{"formula": "orthorhombic intermetallic LuSn3", "sg": "Cmcm", "xc": "ML-r2SCAN", "bulk modulus [GPa]": 64}
{"formula": "Cr6Co6Si2Ge4C3", "sg": "Pmm2", "xc": "ML-r2SCAN", "E_f [eV/atom]": -0.1}
{"formula": "hexagonal intermetallic BaPtNi", "sg": "P6_3/mmc", "xc": "ML-r2SCAN+rVV10", "estimated band gap Eg [eV]": 0.0}
{"formula": "In0.1875Ga0.8125As0.125Sb0.875/In0.3125Ga0.6875As0.9375P0.0625 on In0.5Ga0.5As(110)", "xc": "ML-HSE06 + SOC", "remark": "this method failed a lab check", "Ec(In0.3125Ga0.6875As0.9375P0.0625) - Ec(In0.1875Ga0.8125As0.125Sb0.875) [eV]": -0.5}